Properties predicted by machine learning (not first-principles results).

| Crystal | Functional | Remark | ΔE_form [eV per atom] |
|---|---|---|---|
| amorphous Sr48Si40Ta12 oxide | ML-r²SCAN+rVV10 | a learned potential made the glass | -3.22 |
| tantalum hafnium yttrium oxide glass (Hf/(Ta+Hf+Y) = 0.35, Y/(Ta+Hf+Y) = 0.24) | ML-r²SCAN+rVV10 | a learned potential made the glass | -3.48 |
| ZrON glass (35.2 at.% Zr, 53.8 at.% O and 11 at.% N) | ML-r²SCAN+rVV10 | a learned potential made the glass | -3.29 |
| ITZO glass (Zn:In:Sn = 45:38:17) | ML-r²SCAN+rVV10 | a learned potential made the glass | -1.69 |
| SiBaON glass (29.4 at.% Si, 13.2 at.% Ba, 28.1 at.% O and 29.3 at.% N) | ML-r²SCAN+rVV10 | a learned potential made the glass | -2.11 |
| amorphous Si74B17Zr9 oxynitride with 10% N | ML-r²SCAN+rVV10 | a learned potential made the glass | -2.73 |
| S-Sb-Se glass (27 at.% Sb and 23 at.% Se, balance S) | ML-r²SCAN+rVV10 | a learned potential made the glass | -0.07 |
| non-crystalline Ni-Cu (48 at.% Cu, balance Ni) | ML-r²SCAN | a learned potential made the glass | 0.15 |
| amorphous Ta61N19Y20 | ML-r²SCAN | a learned potential made the glass | -0.32 |
| aluminum sodium oxide glass (Na/(Al+Na) = 0.37) | ML-r²SCAN+rVV10 | a learned potential made the glass | -2.91 |
| Ni-H glass (3 at.% H, balance Ni, ρ = 2.508 g/cm³) | ML-r²SCAN+rVV10 | a learned potential made the glass | 0.25 |
| amorphous In47Sn36Mg17 oxide | ML-r²SCAN+rVV10 | a learned potential made the glass | -1.92 |
| ZrAlHfLaON glass (26.64 at.% Zr, 6.95 at.% Al, 4.25 at.% Hf, 0.77 at.% La, 37.45 at.% O and 23.94 at.% N) | ML-r²SCAN+rVV10 | a learned potential made the glass | -2.78 |
| AlHfSiLaON glass (30.9 at.% Al, 5.2 at.% Hf, 3.9 at.% Si, 3.5 at.% La, 30 at.% O and 26.6 at.% N) | ML-r²SCAN+rVV10 | a learned potential made the glass | -2.36 |
| HfBON glass (35.2 at.% Hf, 4.8 at.% B, 24.6 at.% O and 35.4 at.% N) | ML-r²SCAN+rVV10 | a learned potential made the glass | -2.41 |
| Ge-Te-As-S glass (34 at.% Te, 23 at.% As and 6 at.% S, balance Ge) | ML-r²SCAN+rVV10 | a learned potential made the glass | 0.06 |